Surrogate-model predictions

crystal & theory & remark & work of separation [J/m²] \\
\hline
W (110) (Im-3m)/Bi2O2S (021) (Pnnm) & ML-predicted r²SCAN+rVV10 & this method failed a lab check: work of separation & 1.9 \\
Ta6S (10-1) (C2/c)/NiSi3P4 (102) (I-42m) & ML-predicted r²SCAN+rVV10 & this method failed a lab check: work of separation & 2.74 \\
P63/mmc Ti2GaC(0001) on Pa-3 PdSb2(111) & ML-predicted r²SCAN+rVV10 & - & 3.45 \\
MoSi2 (101) (I4/mmm)/V6C5 (0001) (P3112) & ML-predicted r²SCAN+rVV10 & - & 4.4 \\
Ce (001) deposited on Ta-terminated Ta2AlC (0001) & ML-predicted r²SCAN+rVV10 & this method has passed no lab check, and failed one on pairs that react & 3.54 \\
YAg (111) (Pm-3m)/RbLaSe2 (0001) (R-3m) & ML-predicted r²SCAN+rVV10 & this method failed a lab check: work of separation & 0.33 \\
NiSi2 (111) (Fm-3m)/Sc2Se3 (001) (Fddd) & ML-predicted r²SCAN+rVV10 & this method failed a lab check: work of separation & 0.7 \\
R-3m Ba3V2O8(0001) on P-3m1 Mg3Nb6O11(0001) & ML-predicted r²SCAN+rVV10 & - & 1.9 \\
Cu (111) (Fm-3m)/Bi3Se4 (0001) (R-3m) & ML-predicted r²SCAN+rVV10 & - & 0.99 \\
Pnma GdScO3(100) on Fm-3m MgS(100) & ML-predicted r²SCAN+rVV10 & - & 0.82 \\
TiSi2 (001) (Fddd)/CaSe (100) (Fm-3m) & ML-predicted r²SCAN+rVV10 & this method failed a lab check: work of separation & 0.96 \\
SmRh (111) (Pm-3m)/In6WO12 (0001) (R-3) & ML-predicted r²SCAN+rVV10 & this method failed a lab check: work of separation & 2.5 \\